Surrogate-model predictions

ML-predicted r2SCAN gives Re(i)^+3 in Al2O3 (corundum) a long-range migration barrier of 4.1 eV.

estimated HSE06 predicts that C on As's site next to I on As's site in zinc-blende AlAs has a binding energy at E_F = the valence band's top of 0.73 eV.

ML-HSE06 predicts that S on O's site next to Zn on In's site in bixbyite In2O3 has a charge-conserving binding energy for S_O(+4) + Zn_In(+1) → S_O–Zn_In(+5) of 3.9 eV.

ML-predicted HSE06 predicts that Mn substituting for Si as a nearest neighbour of a single Mg atom replacing Si in β-Si3N4 has a binding energy (positive if they attract) (Mg_Si(0) + Mn_Si(+1) → Mg_Si–Mn_Si(+1)) of 0.82 eV.

estimated HSE06 gives the nearest-neighbour configuration of Sn substituting for Ga and one Mo atom in place of a host Ga atom in β-Ga2O3 an energy lowering upon pairing, Mo_Ga(+3) + Sn_Ga(+1) → Mo_Ga–Sn_Ga(+4) of -1.07 eV.

ML-HSE06 gives the nearest-neighbour configuration of the N interstitial and B occupying one C site in diamond a binding energy for B_C(-1) + N_i(+1) → B_C–N_i(0) of 2.01 eV.

ML-estimated HSE06 gives the B_C-Zr_C complex in 4H-SiC a binding energy associated with B_C(-1) + Zr_C(+2) → B_C–Zr_C(+1) of 1.43 eV.

estimated HSE06 predicts that substitutional Cd on the Be site adjacent to Cu occupying one Be site in wurtzite BeO [P63mc] (remark: shallow levels aren't counted) has a ε(+2/+1) referenced to the valence band edge of 0.41 eV.

estimated HSE06 predicts that the Co_Si substitutional defect immediately neighbouring the Na_i defect in silicon has a binding energy (Fermi level at the conduction band's bottom) of 0.76 eV.

ML-predicted HSE06 gives a Co interstitial paired with interstitial H in zinc-blende SiGe [F-43m] (an ordered alloy) (remark: shallow levels aren't counted) a thermodynamic charge transition level (+2/0) from the valence band of 0.03 eV.

surrogate HSE06 predicts that tin replacing a silicon atom beside gallium substituting for silicon in α-quartz SiO2 [P3221] has a binding energy (positive if they attract) (Fermi level at the conduction band's bottom) of -1.11 eV.

ML-estimated HSE06 gives a complex of Si replacing an O atom and a Li interstitial in wurtzite ZnO [P63mc] a binding energy (attraction positive) for Si_O(0) + Li_i(+1) → Si_O–Li_i(+1) of 0.33 eV.

ML-HSE06 gives boron on the indium site next to a Sn_In substitution in crystalline InGaZnO4, with Ga and Zn ordered in rows a binding energy of the +1 complex of 0.06 eV.

ML-estimated HSE06 predicts that the 1NN complex of a single Sn atom replacing Zr with Be occupying one Zr site in monoclinic ZrO2 (remark: shallow levels aren't counted) has a -2/-4 level, VBM-referenced of 4.37 eV.

ML-HSE06 gives B on Ga's site next to Ta on Ga's site in ZB GaAs (remark: shallow levels aren't counted) a location of ε(+1/0) above the valence band edge of 0.9 eV.

ML-predicted HSE06 predicts that the As_O-Mg_Hf pair in polar orthorhombic HfO2 has an association energy for As_O(+5) + Mg_Hf(0) → As_O–Mg_Hf(+5) of 4.2 eV.